Rough figures, taken from calculations and perturbed at random

Crystal, Case, Method, Remark, Result
4H-SiC, P on C's site next to a vacancy of Si, approximate HSE06, P_C–v_Si(-1) can rearrange into a lower defect; P_C–v_Si can rearrange into a lower defect; v_Si can rearrange into a lower defect, stabilization energy of the pair in P_C(+1) + v_Si(-2) → P_C–v_Si(-1) 3.33 eV
wurtzite GaN, complex of an extra F atom between lattice sites and the F_i defect at nearest-neighbour separation, approximate HSE06, the host may rearrange around F_i–F_i(0); F_i can rearrange into a lower defect, E_B (neutral) 2.17 eV
monoclinic HfO2, In_Hf substitutional defect in the first coordination shell of Ti on the Hf sublattice, approximate HSE06, -, binding energy (positive if they attract) (In_Hf(-1) + Ti_Hf(-2) → In_Hf–Ti_Hf(-3)) -0.22 eV